Estimates from a network trained on simulations for possibly hypothetical materials

ML-r2SCAN with hybrid band edges predicts that the interface between a-Ge$_{0.7}$Hf$_{0.3}$O$_{1.71}$N$_{0.19}$ and GaN (remark: a learned potential made the glass; this method failed a lab check) has a conduction-band offset ΔE$_{c}$ (Ge$_{0.7}$Hf$_{0.3}$O$_{1.71}$N$_{0.19}$ relative to GaN) of 1.2 eV.

ML-r2SCAN with hybrid band edges predicts that the interface between a-Zn$_{0.7}$Sr$_{0.3}$O and 4H-SiC (remark: a learned potential made the glass; this method failed a lab check) has a conduction-band offset ΔE$_{c}$ (Zn$_{0.7}$Sr$_{0.3}$O$_{1}$ relative to 4H-SiC) of -1.5 eV.

ML-r2SCAN with hybrid band edges gives the interface between a-La$_{0.8}$Zr$_{0.2}$O$_{1.6}$ and 1L WS$_{2}$ (remark: a learned potential made the glass; this method failed a lab check) a conduction-band offset ΔE$_{c}$ (La$_{0.8}$Zr$_{0.2}$O$_{1.6}$ relative to WS$_{2}$) of 3.3 eV.

ML-r2SCAN with hybrid band edges predicts that amorphous Sr0.8Ta0.2O1.11N0.12 on monolayer MoS2 (remark: a learned potential made the glass; this method failed a lab check) has a conduction-band offset ΔE$_{c}$ (Sr$_{0.8}$Ta$_{0.2}$O$_{1.11}$N$_{0.12}$ relative to MoS$_{2}$) of 3.0 eV.

ML-r2SCAN with hybrid band edges gives the interface between a-Ti$_{0.7}$Hf$_{0.3}$O$_{1.71}$N$_{0.19}$ and GaN (remark: a learned potential made the glass; this method failed a lab check) a conduction-band offset ΔE$_{c}$ (Ti$_{0.7}$Hf$_{0.3}$O$_{1.71}$N$_{0.19}$ relative to GaN) of 0.6 eV.

ML-r2SCAN with hybrid band edges predicts that amorphous Hf0.8Si0.2O2 on InP (remark: a learned potential made the glass; this method failed a lab check) has a conduction-band offset ΔE$_{c}$ (Hf$_{0.8}$Si$_{0.2}$O$_{2}$ relative to InP) of 3.0 eV.

ML-r2SCAN with hybrid band edges predicts that the interface between a-Ta$_{0.7}$In$_{0.3}$O$_{2.2}$ and GaN (remark: a learned potential made the glass; this method failed a lab check) has a conduction-band offset ΔE$_{c}$ (Ta$_{0.7}$In$_{0.3}$O$_{2.2}$ relative to GaN) of 0.9 eV.

ML-r2SCAN with hybrid band edges gives amorphous Al0.9Zr0.1O1.13N0.28 on monolayer MoTe2 (remark: a learned potential made the glass; this method failed a lab check) a conduction-band offset ΔE$_{c}$ (Al$_{0.9}$Zr$_{0.1}$O$_{1.13}$N$_{0.28}$ relative to MoTe$_{2}$) of 1.5 eV.

ML-r2SCAN with hybrid band edges gives the interface between a-Y$_{0.8}$Sc$_{0.2}$O$_{1.5}$ and GaN (remark: a learned potential made the glass; this method failed a lab check) a conduction-band offset ΔE$_{c}$ (Y$_{0.8}$Sc$_{0.2}$O$_{1.5}$ relative to GaN) of 1.4 eV.

ML-r2SCAN with hybrid band edges gives the interface between a-Zr$_{2}$Ho$_{2}$O$_{7}$ and AlGaAs$_{2}$ (remark: a learned potential made the glass; this method failed a lab check; 4f levels left out) a conduction-band offset ΔE$_{c}$ (Zr$_{2}$Ho$_{2}$O$_{7}$ relative to AlGaAs$_{2}$) of 1.1 eV.

ML-r2SCAN with hybrid band edges predicts that amorphous Ca0.8Ti0.2O1.2 on monolayer WSe2 (remark: a learned potential made the glass; this method failed a lab check) has a conduction-band offset ΔE$_{c}$ (Ca$_{0.8}$Ti$_{0.2}$O$_{1.2}$ relative to WSe$_{2}$) of 2.7 eV.

ML-r2SCAN with hybrid band edges gives the interface between a-Si$_{0.7}$Ge$_{0.3}$O$_{1.7}$ and Ga$_{2}$AsP (remark: a learned potential made the glass; this method failed a lab check) a conduction-band offset ΔE$_{c}$ (Si$_{0.7}$Ge$_{0.3}$O$_{1.7}$ relative to Ga$_{2}$AsP) of 2.4 eV.

ML-r2SCAN with hybrid band edges predicts that amorphous Si0.7Al0.3O0.74N0.74 on Ge (remark: a learned potential made the glass; this method failed a lab check) has a conduction-band offset ΔE$_{c}$ (Si$_{0.7}$Al$_{0.3}$O$_{0.74}$N$_{0.74}$ relative to Ge) of 3.2 eV.

ML-r2SCAN with hybrid band edges predicts that the interface between a-Si$_{0.8}$Lu$_{0.2}$O$_{1.9}$ and 1L MoSe$_{2}$ (remark: a learned potential made the glass; this method failed a lab check) has a conduction-band offset ΔE$_{c}$ (Si$_{0.8}$Lu$_{0.2}$O$_{1.9}$ relative to MoSe$_{2}$) of 2.3 eV.

ML-r2SCAN with hybrid band edges predicts that the interface between a-Nb$_{0.6}$Zr$_{0.4}$O$_{2.3}$ and GaN (remark: a learned potential made the glass; this method failed a lab check) has a conduction-band offset ΔE$_{c}$ (Nb$_{0.6}$Zr$_{0.4}$O$_{2.3}$ relative to GaN) of 0.9 eV.

ML-r2SCAN with hybrid band edges predicts that amorphous BeSrO2 on GaN (remark: a learned potential made the glass; this method failed a lab check) has a conduction-band offset ΔE$_{c}$ (BeSrO$_{2}$ relative to GaN) of 1.7 eV.

ML-r2SCAN with hybrid band edges gives the interface between a-Al$_{0.9}$Ti$_{0.1}$O$_{1.55}$ and 1L MoSe$_{2}$ (remark: a learned potential made the glass; this method failed a lab check) a conduction-band offset ΔE$_{c}$ (Al$_{0.9}$Ti$_{0.1}$O$_{1.55}$ relative to MoSe$_{2}$) of 1.4 eV.

ML-r2SCAN with hybrid band edges predicts that amorphous Si0.8Sc0.2O1.63N0.18 on Ge (remark: a learned potential made the glass; this method failed a lab check) has a conduction-band offset ΔE$_{c}$ (Si$_{0.8}$Sc$_{0.2}$O$_{1.63}$N$_{0.18}$ relative to Ge) of 3.9 eV.

ML-r2SCAN with hybrid band edges gives the interface between a-La$_{0.6}$Zr$_{0.4}$O$_{1.24}$N$_{0.31}$ and Ge (remark: a learned potential made the glass; this method failed a lab check) a conduction-band offset ΔE$_{c}$ (La$_{0.6}$Zr$_{0.4}$O$_{1.24}$N$_{0.31}$ relative to Ge) of 2.1 eV.

ML-r2SCAN with hybrid band edges predicts that amorphous Al1O0.91N0.39 on AlGaAs2 (remark: a learned potential made the glass; this method failed a lab check) has a conduction-band offset ΔE$_{c}$ (Al$_{1}$O$_{0.91}$N$_{0.39}$ relative to AlGaAs$_{2}$) of 1.0 eV.

ML-r2SCAN with hybrid band edges gives the interface between a-Ge$_{0.9}$Ti$_{0.1}$O$_{2}$ and Si (remark: a learned potential made the glass; this method failed a lab check) a conduction-band offset ΔE$_{c}$ (Ge$_{0.9}$Ti$_{0.1}$O$_{2}$ relative to Si) of 0.8 eV.

ML-r2SCAN with hybrid band edges gives the interface between a-Lu$_{0.7}$Ge$_{0.3}$O$_{1.65}$ and Si (remark: a learned potential made the glass; this method failed a lab check) a conduction-band offset ΔE$_{c}$ (Lu$_{0.7}$Ge$_{0.3}$O$_{1.65}$ relative to Si) of 1.3 eV.

ML-r2SCAN with hybrid band edges predicts that the interface between a-Ti$_{0.9}$Zr$_{0.1}$O$_{2}$ and GaAs (remark: a learned potential made the glass; this method failed a lab check) has a conduction-band offset ΔE$_{c}$ (Ti$_{0.9}$Zr$_{0.1}$O$_{2}$ relative to GaAs) of 0.6 eV.

ML-r2SCAN with hybrid band edges gives the interface between a-Si$_{0.9}$Ge$_{0.1}$O$_{2}$ and InSb (remark: a learned potential made the glass; this method failed a lab check) a conduction-band offset ΔE$_{c}$ (Si$_{0.9}$Ge$_{0.1}$O$_{2}$ relative to InSb) of 4.5 eV.